Task: estimate the ML-r2SCAN+rVV10 result for YbTe$_6$I$_{12}$ (space group No. 148).
Answer: states at Fermi level with spin-orbit coupling 0.70 per eV per atom

Q: What does ML-DFT (r2SCAN) give for Ti$_4$RhN$_3$ (space group No. 65)?
A: The states at Fermi level with spin-orbit coupling is 0.524 per eV per atom.

Q: What does ML-DFT (r2SCAN) give for HfSiZn (space group No. 189)?
A: The states at Fermi level with spin-orbit coupling is 0.193 per eV per atom.

Task: estimate the ML-DFT (r2SCAN) result for BiFe$_3$Sc$_2$ (space group No. 194).
Answer: states at Fermi level with spin-orbit coupling 0.535 per eV per atom